Learned estimates of DFT results for materials that may not exist.

ML-r2SCAN run on SrY2Se4 in P2/m, (111) surface finished: ionization potential (IP) = 5.32 eV
ML-r2SCAN+rVV10 run on Na5Li5Ti2P6(100) surface in C2/c finished: ionization potential (IP) = 3.12 eV
ML-r2SCAN run on Na2LiZn2TaO6(11-1) surface in C2/m finished: ionization potential (IP) = 4.99 eV
ML-r2SCAN+rVV10 run on PdSe2 in P21/c, (100) surface finished: ionization potential (IP) = 5.19 eV
ML-r2SCAN run on Na2GeSe3(100) surface in Cmc21 finished: ionization potential (IP) = 5.13 eV
ML-r2SCAN run on Cs2NaYH5F(110) surface in I4mm finished: ionization potential (IP) = 4.03 eV
ML-r2SCAN run on Pb3SnO6 in R3, (10-17) surface finished: ionization potential (IP) = 5.58 eV
ML-r2SCAN run on NaAsF6(111) surface in Fm-3m finished: ionization potential (IP) = 10.03 eV